Estimates, from a fitted model

# ML-estimated shear modulus [GPa]; ML-estimated Debye temperature [K]; ML-estimated average atomic volume [Å³]; ML-estimated thermal conductivity k [W/(m K)]; ML-estimated highest Raman-active frequency [cm⁻¹]
SN2 | 5.6 210 16.83 6.7 1800
Cs0.97Tl0.03Cl | 9 160 36.7 0.68 110
CaIr₀.₀₈Ru₀.₉₂O₃ | 67 470 11.35 3.45 660
HfSe | 80 340 19.07 6.5 210
Co₃O | 61 400 10.46 13.6 450
BiBrCl₈ [P1̄] | 4.8 130 29.6 0.72 450
La₂MgCo₉ | 37 270 15.21 11.6 290
I₀.₂Br₀.₈ | 5.1 110 35.3 0.67 260
Nb₅Au₃ | 59 250 17.39 23.6 240
Ce₀.₈₁Sm₀.₁₉O₁.₈₅ | 78 440 13.72 6.2 530
CdSb2 [P41212] | 15 170 31.4 1.87 180
Al(FeGe)₂ | 71 440 13.82 3.16 390
SrPO₃ | 33 400 14.72 2.20 1100
La₂Mn₄Se₁₁ | 23 220 23.5 1.32 230
P₂C₂O | 6.0 210 18.90 6.5 1800
NaZn8Au5 | 33 230 16.59 36.5 230
SrCa₂Ga₃Sb₂P₃ | 31 280 24.7 1.95 340
Ti0.9Ta0.1B1.97 | 260 1100 8.67 87 890
CdSe₀.₀₈S₀.₉₂ | 18 210 25.1 6.1 300
Ti₀.₂Hf₀.₈C₀.₉₆₇ | 190 590 12.32 32.4 620
TeAs₂ | 25 220 25.0 1.76 220
MnH₄S₂Cl₂ | 9 230 16.89 1.64 2200
W₅SnB₂ | 140 370 13.44 19.5 570
Cs₃Ce₃Pr₃Al₅S₁₈ | 22 250 26.0 0.77 500
Ca₂.₈₈Fe₀.₀₉Zn₀.₀₂₉₁Cu₀.₀₀₀₉Al₂Si₃O₁₂ | 110 820 10.38 6.7 990
Ag7PbAs3S12 | 12 180 22.7 0.291 410
Ca₃As₂ | 25 300 28.2 2.84 240
ErFeSbO | 40 260 17.74 2.97 480
EuLaSi₂ | 40 280 25.2 5.3 320
Nb₀.₂₅Ta₀.₇₅Si₂ | 150 580 14.46 21.2 410
Dy₂Se₃ | 33 230 25.4 1.48 210
CuHgGaTe₃ | 21 180 28.9 1.16 210